At the ML-DFT (r2SCAN) level, intermetallic NaLi2Ga [Fm-3m, no. 225] shows a shear modulus of 13.9 GPa.

At the ML-HSE06 with spin–orbit coupling level, a GaAsSb (Sb fraction 0.625)/InAs0.3125P0.4375Sb0.25 heterostructure on a (110) AlAs0.625Sb0.375 substrate (remark: this method failed a lab check) shows a hole barrier from the first layer into the second layer of 0.18 eV.

At the ML-r²SCAN+rVV10 with HSE06 band edges level, monolayer α-In2Se3 (octahedral In down) on NbC(100) (remark: this method failed a lab check) shows an n-type Schottky barrier height of -0.53 eV.

According to ML-r²SCAN+rVV10, Sr8P3Pb2ClO7 [P-1, no. 2] has a formation energy per atom of -2.39 eV/atom.

At the ML-DFT (r2SCAN) level, Hf in Ni at 700 K shows an intergranular segregation free energy of -0.89 eV.

According to ML-DFT (r2SCAN), (NO2)NbF6 [Cmmm] has an ε(0) of 5.62.

At the ML model of the study of a defect (r²SCAN, against HSE06's band edges) level, Si on Al's site in Al8SbAs7 [F-43m] (remark: further charges may be stable) shows an E_form (mid-gap Fermi level, growth conditions favoring the defect) of 0.52 eV.

According to ML-DFT (r2SCAN), the point defect V(Cu)^{×} in CuGePS [R3m, no. 160] (at the Cu-rich extreme) has a ΔE_f of 0.60 eV.